Surrogate-model predictions

[ML-predicted r2SCAN+rVV10] MoP(10-10) [P-6m2]/MnO2(100) [P42/mnm] junction (remark: this method failed a lab check: work of separation): work of separation = 1.4 J/m²
[ML-predicted r2SCAN+rVV10] Pbcn Mo2C(101) on P42/mnm IrO2(100): work of separation = 4.1 J/m²
[ML-predicted r2SCAN+rVV10] AlB2(0001) [P6/mmm]/BiVO4(11-1) [C2/c] junction (remark: this method failed a lab check: work of separation): work of separation = 1.4 J/m²
[ML-predicted r2SCAN+rVV10] Sc2C(01-11) [P-3m1]/CaCd2P2(10-11) [P-3m1] junction (remark: this method failed a lab check: work of separation): work of separation = 1.3 J/m²
[ML-predicted r2SCAN+rVV10] Fm-3m ScB12(100) on F-43m BN(100) (remark: this method failed a lab check: work of separation): work of separation = 5.9 J/m²
[ML-predicted r2SCAN+rVV10] anti-anatase-type Mo2N(100)–Rh(001) interface (remark: this method has passed no lab check, and failed one on pairs that react): work of separation = 4.3 J/m²
[ML-predicted r2SCAN+rVV10] Cu2HgSiS4(010) [Pmn21]/AlGaN2(010) [Pmc21] [wurtzite (10-10)] junction: work of separation = 0.7 J/m²
[ML-predicted r2SCAN+rVV10] Pd(001) on B-ended W2B(001) (CuAl2 structure) (remark: this method has passed no lab check, and failed one on pairs that react): work of separation = 4.4 J/m²
[ML-predicted r2SCAN+rVV10] W5Si3-type Mo5Si3(101)–Fe(110) interface (remark: this method has passed no lab check, and failed one on pairs that react): work of separation = 4.3 J/m²
[ML-predicted r2SCAN+rVV10] R-3m HgIn(11-20) on P21/m Nb2Se3(10-1): work of separation = 0.7 J/m²
[ML-predicted r2SCAN+rVV10] Pt(100) [Fm-3m]/FeSn(0001) [P6/mmm] junction: work of separation = 4.7 J/m²
[ML-predicted r2SCAN+rVV10] CaAg(010) [Cmcm]/BaS3(100) [P-421m] junction (remark: this method failed a lab check: work of separation): work of separation = 2.6 J/m²